Approximate values from a learned model for materials that may not exist.

AuB (space group P63/mmc) was studied in ML-r²SCAN, where its stiffness matrix element C11 equals 226 GPa.
Within ML-r2SCAN+U+rVV10, Sr3Ni12Bi3O28 (space group P21) is found to have a net magnetization of 0.095 μB/atom.